Values estimated by a neural network for known or invented materials

When the K5(PO4)Te (100) surface in No. 129 is calculated with ML-r2SCAN meta-GGA, the γ_surf is 0.35 J/m2.
We ran ML-r2SCAN meta-GGA on the (111) surface of WSn2 in Fddd and found that its γ_surf is 0.98 J/m2.
We ran ML-r2SCAN meta-GGA on the (211) surface of Al4GeBMo2 in Ama2 and found that its γ_surf is 1.66 J/m2.
When the ZnRu2O5 (111) surface in No. 15 is calculated with ML-r2SCAN meta-GGA, the γ_surf is 1.25 J/m2.
When the Mo7WSi16 (01-12) surface in No. 152 is calculated with ML-DFT (PBEsol), the γ_surf is 2.30 J/m2.
When the Mn2HSBr (100) surface in No. 107 is calculated with ML-r2SCAN+rVV10, the γ_surf is 0.48 J/m2.
When the CaCrC (001) surface in No. 129 is calculated with ML-r2SCAN meta-GGA, the γ_surf is 0.58 J/m2.
We ran ML-r2SCAN+rVV10 on the (114) surface of MnFe2Al4 in Immm and found that its γ_surf is 1.94 J/m2.
We ran ML-r2SCAN meta-GGA on the LaNb2IrO9 (111) surface in No. 11 and found that its γ_surf is 0.87 J/m2.
We ran ML-r2SCAN meta-GGA on the MoCo3 (10-11) surface in No. 194 and found that its γ_surf is 2.91 J/m2.
We ran ML-r2SCAN+rVV10 on the (100) surface of Cs2VTeSe2 in C2/m and found that its γ_surf is 0.22 J/m2.
We ran ML-r2SCAN meta-GGA on the Na3Ca2OsO6 (111) surface in No. 12 and found that its γ_surf is 0.96 J/m2.
We ran ML-r2SCAN meta-GGA on the (02-27) surface of Fr2Ba2Ca3H12 in R-3 and found that its γ_surf is 0.36 J/m2.
When the Sc6In3CuPoOs3 (100) surface in No. 115 is calculated with ML-r2SCAN meta-GGA, the γ_surf is 1.25 J/m2.
When the Pt2AgGe (010) surface in No. 63 is calculated with ML-r2SCAN meta-GGA, the γ_surf is 1.11 J/m2.
When the RuZn5 (11-20) surface in No. 191 is calculated with ML-r2SCAN meta-GGA, the γ_surf is 1.25 J/m2.